Machine-learning estimates, not calculations

Task: estimate the ML-predicted r2SCAN result for interstitial Zr atoms in charge state 0 in 3C-SiC.
Answer: migration barrier 1.71 eV

Task: estimate the ML-predicted HSE06 result for the N_i defect and substitutional I on the O site side by side in baddeleyite-type HfO2 (remark: shallow levels aren't counted).
Answer: +4/+3 thermodynamic level (from VBM) 1.02 eV

Q: What does surrogate HSE06 give for a complex of a vacancy on the O site and an extra, interstitial Co atom in monoclinic ZrO2?
A: The Fermi-level-dependent binding energy at the conduction band's bottom is 1.12 eV.